Machine-learning estimates, not calculations

1. 3C-SiC, sulfur in place of one carbon atom beside platinum in place of one carbon atom: estimated HSE06 neutral complex dissociation energy 1.98 eV
2. cubic InP (F-43m), selenium substituting for phosphorus paired with interstitial carbon: estimated HSE06 equilibrium binding energy at mid-gap 0.2 eV
3. silicon, Sc on Si's site next to interstitial O: ML-HSE06 binding energy (positive if they attract) (Sc_Si(-1) + O_i(0) → Sc_Si–O_i(-1)) 0.32 eV
4. monoclinic HfO2, Al on Hf's site next to Si on O's site: surrogate HSE06 pair binding energy for a Fermi level at the host's own trapped hole's level 2.37 eV
5. monoclinic ZrO2, Ta on the Zr sublattice directly beside In substituting for Zr: ML-estimated HSE06 binding energy for In_Zr(+1) + Ta_Zr(+1) → In_Zr–Ta_Zr(+2) -0.05 eV
6. α-quartz SiO2, Al at a site normally held by Si as a nearest neighbour of the Li_i defect: ML-HSE06 binding energy (positive if they attract) (Fermi level at the conduction band's bottom) -0.27 eV
7. wurtzite AlN (P63mc), Li on Al's site next to interstitial N: ML-estimated HSE06 charge-conserving binding energy for Li_Al(0) + N_i(+1) → Li_Al–N_i(+1) 2.88 eV
8. bulk 2H-WS2, gallium replacing a tungsten atom next to lutetium at a tungsten site: ML-predicted HSE06 pair binding energy (Ga_W(-1) + Lu_W(-1) → Ga_W–Lu_W(-2)) -0.28 eV
9. wurtzite GaN, complex of a Si_Ga substitution and a Li interstitial: surrogate HSE06 binding energy with the Fermi level at the valence band's top -0.5 eV
10. bulk hexagonal BN, N substituting for B paired with an extra, interstitial Na atom: ML-HSE06 energy gain upon N_B(0) + Na_i(-1) → N_B–Na_i(-1) 3.29 eV
11. cubic diamond (C), Li_i defect adjacent to P at a site normally held by C: estimated HSE06 binding energy (positive if they attract) (between neutral defects) 2.61 eV
12. cuprite (Cu2O), substitutional Cl on the O sublattice next to Cl replacing an O atom: ML-estimated HSE06 neutral binding energy 0.67 eV